orthorhombic SrZnAl3 in Cmcm / ML-r2SCAN / estimated energy band gap: 0.00 eV
monoclinic Ba3Au2Sb2(001) surface in C2/m / an ML model of the study of adsorption in HSE06 (starting from r2SCAN's structures) / ΔE_O* (HSE06): -0.21 eV